Neither calculated nor measured, every value below is a machine-learned model's estimate of what the named method would find. Some random noise has been added.

System: NiAl (110) on ZrC (001) with F at 0.25 monolayer coverage where the two meet (remark: not checked against measurements); functional: ML-estimated r²SCAN; relaxed work of separation: 1.0 J/m2.
For the interface between Ca (001) and B-terminated ZrB2 (0001) containing 1.3e15 atoms/cm² of O (remark: this method has passed no lab check, and failed one on pairs that react), we find the ML-estimated r²SCAN+rVV10 work of separation (relaxed separated slabs minus the joined interface, per unit area, with the impurity on its preferred side) to be about 0.7 J/m2.
For the relaxed separation work (lower of the values for leaving the impurity on the film or on the substrate) for the interface between RuAl (110) and LaAlO3 (10-14) containing 1.2e15 P atoms per square centimetre (remark: this method failed a lab check: a work of adhesion's change between two substrates), the ML-estimated r²SCAN+rVV10 value is 0.88 J/m2.
For NiAl (110) on WSi-terminated W5Si3 (110) with 3.0e14 atoms/cm² of Cr where the two meet (remark: not checked against measurements), ML-estimated r²SCAN gives the relaxed work of adhesion as 2.8 J/m2.
Based on ML-estimated r²SCAN, the relaxed separation work for Au (001) bonded to IrO2 (100) with N at a dose of 4.7e14 cm^-2 in between (remark: not checked against measurements) is estimated at about 0.2 J/m2.
Using ML-estimated r²SCAN+rVV10, we find that the relaxed separation energy per unit area for a film of Tl (0001) on β-gallia-structured Ga2O3 (100) with Mg impurities at 8.5e14 cm⁻² at the interface (remark: this method failed a lab check: a work of adhesion's change between two substrates) is about 1.3 J/m2.
Here the work of separation (relaxed, with the impurity staying on whichever surface gives the lower energy) for CuPd (110) in contact with Sr-terminated SrVO3 (001) across an interface containing 0.33 ML of S (remark: this method has passed no lab check, and failed one on pairs that react) is given by ML-estimated r²SCAN+rVV10 as 1.2 J/m2.
[ML-estimated r²SCAN+rVV10] The work of adhesion (energy per area to part the interface into relaxed surfaces, leaving the impurity where the energy is lower) for the Sn (100)/CoSi2 (110) boundary decorated with 6.7e14 atoms/cm² of Cl (remark: this method has passed no lab check, and failed one on pairs that react) is 0.4 J/m2.
The entry for a layer of Ru (0001) on a substrate of Al2SiO5 (001) with 7.4 atoms/nm² of Cl sandwiched between them (remark: not checked against measurements) records the ML-estimated r²SCAN work of separation (relaxed separated slabs minus the joined interface, per unit area, with the impurity on its preferred side) as 0.3 J/m2.
If you need the relaxed separation energy per unit area for Ag (001) deposited over 9.4 atoms/nm² of S on Pd2Si (11-21) (remark: not checked against measurements), ML-estimated r²SCAN gives 1.0 J/m2.
As for the Ni (001)/N-terminated ε-TaN-structured TaN (11-21) interface with O at 0.18 monolayer coverage (remark: this method has passed no lab check, and failed one on pairs that react), the relaxed work of separation (cost per unit area of detaching the film, with the impurity on the more favourable face) with ML-estimated r²SCAN+rVV10 comes out at 2.71 J/m2.
Evaluating the separation energy per unit area (after relaxation, impurity kept on the side that minimizes the energy) for the TiAl (101)/NiSi2 (111) stack with 9.0e14 atoms/cm² of P between the layers (remark: this method has passed no lab check, and failed one on pairs that react) with ML-estimated r²SCAN+rVV10 gives 1.5 J/m2.
Note on the Pd (001)/NbN (001) interface with 6.2e14 atoms/cm² of Cl (remark: not checked against measurements): work of separation (relaxed, with the impurity staying on whichever surface gives the lower energy) with ML-estimated r²SCAN is 0.5 J/m2.
For the interfacial work of separation of Pt (111) in contact with PdCoO2 (01-12) across an interface containing 1.1e15 Cl atoms per square centimetre (remark: this method has passed no lab check, and failed one on pairs that react), ML-estimated r²SCAN+rVV10 yields 1.14 J/m2.
